The following values are all machine-learning estimates of the named functional's results, rather than calculations or measurements. Some random noise has been added.

System: the cadmium–bromine complex (Cd_Mg–Br_O) in MgO; functional: ML-estimated HSE06 hybrid DFT; complex binding energy for neutral defects (energy cost of separating the pair): about 1.2 eV.
The table lists the ML-estimated HSE06 hybrid DFT pair binding energy (neutral defects, positive if bound) for the (W(i) + Zn(i)) complex in anatase TiO2 as -0.2 eV.
The entry for an As_Cu-Cuᵢ pair in cuprite (dicopper oxide) records the ML-estimated HSE06 hybrid DFT pairing energy (neutral pair from neutral constituents, positive if bound) as about 1.06 eV.
Evaluating the binding energy Eb (positive means attraction) for neutral defects for B on Ga's site next to C on P's site in zinc-blende GaP (F-43m) with ML-estimated HSE06 hybrid DFT gives about 0.0 eV.
Here the binding energy for neutral defects (positive if bound) for Bi on O's site next to interstitial Cr in alpha-quartz GeO2 (P3121) is given by ML-estimated HSE06 hybrid DFT as about 2.4 eV.
ML-estimated HSE06 hybrid DFT binding energy (positive if they attract) (between neutral defects) for Sb on O's site next to interstitial B in alpha-quartz GeO2 (P3121): 3.3 eV.
Using ML-estimated HSE06 hybrid DFT, we find that the binding energy (positive = bound) for neutral pair from neutral constituents for interstitial N next to a Ba-on-Ga substitution in zinc-blende GaP (F-43m) is 1.3 eV.
Modelling a Se-for-O substitution next to Mo at an interstitial site in O4SiZr (I41/amd) with ML-estimated HSE06 hybrid DFT, one finds that the association energy (neutral defects, energy cost of separating the pair) is 0.88 eV.
Based on ML-estimated HSE06 hybrid DFT, the binding energy (positive if they attract) (between neutral defects) for the (Al_i–Zn_W) defect complex in 2H-tungsten diselenide is estimated at 2.88 eV.
Estimated binding energy of the complex (neutral defects, energy cost of separating the pair) for the Ru_Zn–Ni_i complex in ZnO (ML-estimated HSE06 hybrid DFT): 1.9 eV.
Note on a pair made of tin substituting for hafnium and titanium substituting for hafnium in HfSiO4 (I41/amd): binding energy (positive if they attract) (between neutral defects) with ML-estimated HSE06 hybrid DFT is 1.08 eV.
In the case of the (S_i + Au_Y) complex in cubic yttrium oxide, the binding energy (positive if they attract) (between neutral defects) from ML-estimated HSE06 hybrid DFT is 1.9 eV.
Modelling N on O's site next to interstitial Zr in β-Ga2O3 (C2/m) with ML-estimated HSE06 hybrid DFT, one finds that the E_bind for neutral pair from neutral constituents (positive if bound) is 3.69 eV.
The ML-estimated HSE06 hybrid DFT binding energy (positive if they attract) (between neutral defects) for an As substitutional on Ge paired with a Na substitutional on Ge in rutile GeO2 (P42/mnm) is about 3.7 eV.
Going by ML-estimated HSE06 hybrid DFT, the E$_{bind}$ for neutral pair from neutral constituents (energy released on pairing) for a defect pair of nickel at an interstitial site and a silver substitutional on germanium (Ni$_\text{i}$–Ag$_\text{Ge}$) in α-quartz GeO$_2$ (P3$_1$21) should be 5.35 eV.
The pair binding energy for neutral defects (energy released on pairing) obtained with ML-estimated HSE06 hybrid DFT for a vacancy–platinum defect pair (Vac_C–Pt_i) in 4H-SiC is 7.6 eV.
The short answer is that the ML-estimated HSE06 hybrid DFT binding energy (positive if they attract) (between neutral defects) for the vacancy–Pt complex ($\mathrm{V_{Al}}$–$\mathrm{Pt_{Al}}$) in θ-alumina (C2/m) is about 2.1 eV.
The value we adopt for the ML-estimated HSE06 hybrid DFT complex binding energy (neutral defects, energy released on pairing) of a Zr_i-C_As pair in cubic AsB (F-43m, cubic) is about 2.5 eV.
